Rough figures, taken from calculations and perturbed at random.

We report the approximate r2SCAN+rVV10 with HSE06 band edges CBO (Mo0.5W0.5Se2 relative to MgAl2Se4) for a MoxW1−xSe2 (x = 0.5)/MgAl2Se4 heterobilayer as -0.74 eV.
For aluminum(100) on magnesium oxide (100) (remark: this method failed a lab check: a barrier's change between two metals on one substrate), we find the approximate r2SCAN+rVV10 with HSE06 band edges n-type Schottky barrier to be about 3.7 eV.
The entry for the Hf-Ge pair (HfSi–GeSi) in β-trisilicon tetranitride (P63/m, no. 176) records the approximate HSE06 hybrid DFT E_b (neutral defects, energy cost of separating the pair) as -0.45 eV.
In the approximate HSE06 (VASP, unrelaxed, k points: 2) description of the B_Si defect coordinated to 4 Ti and 2 Si at site 3 in plane 1 of Si/a-Ti0.50Si0.50 junction sample 7, the change in electron Schottky barrier height is about 0.0 eV.
Modelling the N-F pair (NO–FO) in anatase (titania) with approximate HSE06 hybrid DFT, one finds that the E_b (neutral defects, energy cost of separating the pair) is 1.54 eV.
[approximate r2SCAN meta-GGA] The upper limit of the migration energy for three-dimensional diffusion for migration of the Cr_Ni–V_Ni pair in orthorhombic nickel monosilicide (Pnma, no. 62) is about 2.2 eV.
For the E_b (neutral defects, energy cost of separating the pair) for the Ga-Ga pair (GaTi–GaTi) in rutile titania (P42/mnm, no. 136) (remark: sensitive to the host's soft mode; Ga_Ti–Ga_Ti can rearrange into a lower defect), the approximate HSE06 hybrid DFT value is 0.2 eV.
Going by approximate r2SCAN meta-GGA, the impurity segregation energy (interface minus bulk Al0.5Ga0.5As) for the Al0.5Ga0.5As/GaAs(001) heterojunction with an interfacial Te_As defect (sheet concentration of 0.78×10¹⁴ atoms/cm²) should be about 0.03 eV.
